Estimated by a model fitted to DFT

film of L12 NbRh3(100) on TiSi2(010) (Cmcm)
functional: ML-predicted r2SCAN+rVV10
work of separation: 4.82 J/m2

film of body-centered tetragonal In(101) on tetragonal Nb3Si2(111)
functional: ML-predicted r2SCAN+rVV10
work of separation: 2.5 J/m2